{"compound": "amorphous SrTiO3 on monolayer MoS2", "method": "ML-r2SCAN with hybrid band edges", "remark": "a learned potential made the glass; this method failed a lab check", "conduction band offset (SrTiO3 relative to MoS2) [eV]": 3.11}
{"compound": "HgCoNb4C2", "space_group": "P21212, no. 18", "method": "ML-r²SCAN", "bulk resistivity at room temperature [micro-ohm cm]": 81}
{"compound": "Rb2LiErI6", "space_group": "Fm-3m", "system": "(110) surface", "method": "ML-r2SCAN+rVV10", "remark": "4f levels left out", "valence band maximum below the vacuum level [eV]": 6.38}
{"compound": "Cu2PtHf3", "space_group": "P-3m1, no. 164", "method": "ML-r2SCAN, quasi-harmonic to first order", "r2SCAN-calculated average linear thermal expansivity at room temperature [ppm/K]": 10.2}
{"compound": "MnZr2As3", "space_group": "P-4m2, no. 115", "method": "ML-r²SCAN", "bulk modulus B0 [GPa]": 108}
{"compound": "junction between β-In0.25Al0.75GaO3 and β-Al1.5In0.25Ga0.25O3, strained to β-Al0.25Ga1.75O3 (010)", "method": "an ML model of a dielectric-dependent hybrid + spin-orbit coupling", "remark": "this method failed a lab check", "valence-band edge of β-Al0.75In0.25GaO3 above that of β-Al1.5In0.25Ga0.25O3 [eV]": 0.22}
{"compound": "amorphous W52Fe36P12 (at.%)", "method": "ML-r²SCAN", "remark": "a learned potential made the glass", "density (d) [g/cm3]": 14.29}
{"compound": "ScRh3Sn2", "space_group": "P-3m1", "system": "(11-20) surface", "method": "ML-r²SCAN", "specific surface energy [J/m²]": 1.09}
{"compound": "ScRh3 on CdSe(0001)", "method": "ML-r²SCAN", "interfacial energy [J/m²]": -0.04}
{"compound": "Lu2SeO6", "space_group": "P42/mnm, no. 136", "method": "ML-r²SCAN", "mean κ_lat at room temperature with no phonon–isotope scattering (r2SCAN phonon BTE) [W m⁻¹ K⁻¹]": 11.0}
{"compound": "HfTe2/single-layer ZrS2 contact", "method": "ML-r2SCAN+rVV10 with HSE06 band edges", "remark": "this method failed a lab check", "Schottky barrier to the conduction band [eV]": 0.26}
{"compound": "Ga2AgRb6", "space_group": "Immm, no. 71", "method": "ML-r²SCAN", "estimated energy gap [eV]": 0.00}
{"compound": "GaScAc2O6", "space_group": "P21/c, no. 14", "system": "hydrogen interstitial", "method": "ML-HSE06", "remark": "further charges may be stable", "charge-state transition level (+1/0) referenced to the VBM [eV]": 4.28}
{"compound": "Th5Y2NaKSb8", "space_group": "P3m1, no. 156", "method": "ML-HSE06", "estimated energy gap [eV]": 0.00}
{"compound": "cubic BP (110) on a cubic La2Hf2O7 (110) substrate", "method": "ML-r2SCAN+rVV10", "remark": "this method failed a lab check", "work of separation per unit area [J/m²]": 0.81}
{"compound": "Al2Ca3", "space_group": "R-3, no. 148", "method": "ML-r²SCAN", "estimated energy gap [eV]": 0.00}
{"compound": "PdMnTe2", "space_group": "R3m, no. 160", "method": "ML-r²SCAN", "bulk resistivity at room temperature [micro-ohm cm]": 59}
{"compound": "RhCaTeO6", "space_group": "P312, no. 149", "method": "ML-r²SCAN", "enthalpy of formation [eV atom⁻¹]": -1.61}
{"compound": "Zn5In3Y", "space_group": "P63/m, no. 176", "method": "ML-r²SCAN", "enthalpy of formation [eV atom⁻¹]": -0.16}
{"compound": "CrP2/SiGe (110) metal-semiconductor junction", "method": "ML-r²SCAN", "interfacial energy [J/m²]": 1.28}
{"compound": "(100)-oriented Hg15B4Te12S9 surface", "space_group": "Imm2, no. 44", "system": "from the bulk band edges", "method": "ML-r2SCAN+rVV10", "valence band maximum below the vacuum level [eV]": 5.17}
{"compound": "SrCaSn2O6", "space_group": "Pmn21", "method": "ML-r²SCAN", "remark": "without LO-TO splitting", "maximum zone-center phonon frequency (no LO-TO splitting) [cm^-1]": 738}
{"compound": "(111)-oriented BeNd2O4 surface", "space_group": "P21/c, no. 14", "system": "from the bulk band edges", "method": "ML-r2SCAN+U", "remark": "4f levels left out", "valence band maximum below the vacuum level [eV]": 5.86}
{"compound": "CoThN3", "space_group": "C2/m, no. 12", "method": "ML-r²SCAN", "me* [mₑ]": 2.04}
{"compound": "rhombohedral Zr3O (0001) on a cubic BaO (100) substrate", "method": "ML-r2SCAN+rVV10", "remark": "this method failed a lab check", "work of separation per unit area [J/m²]": 1.55}
{"compound": "amorphous Y27B64H9 (at.%, mass density 2.355 g cm⁻³)", "method": "ML-r2SCAN+rVV10", "remark": "a learned potential made the glass", "formation energy [eV atom⁻¹]": -0.32}
{"compound": "ordered Al0.25Ga0.75N", "space_group": "Cm, no. 8", "system": "oxygen-on-nitrogen substitution, in the growth limit that most favours this defect", "method": "ML-r2SCAN with HSE06 band edges", "remark": "further charges may be stable", "defect formation energy with EF halfway between the VBM and CBM [eV]": 0.22}
{"compound": "Na3Pd2AuSe4", "space_group": "Cm", "system": "(11-3) surface", "method": "ML-RPBE", "RPBE-calculated carbon adsorption energy ΔE_C* [eV]": 4.07}
{"compound": "ZnSeO4", "space_group": "Cmcm", "system": "(001) surface, from the bulk band edges", "method": "ML-r²SCAN", "valence band maximum below the vacuum level [eV]": 7.33}
{"compound": "RbPO3", "space_group": "Pnma", "method": "ML-r2SCAN+U", "me* [mₑ]": 0.51}
{"compound": "TiPtSr4B4O14", "space_group": "P1, no. 1", "method": "ML-r²SCAN", "remark": "without LO-TO splitting", "maximum zone-center phonon frequency (no LO-TO splitting) [cm^-1]": 1394}
{"compound": "iridium", "space_group": "P63/mmc, no. 194", "system": "dilute Ti impurity", "method": "ML-r²SCAN", "ΔH_sol (elemental solute reference) [eV]": -2.88}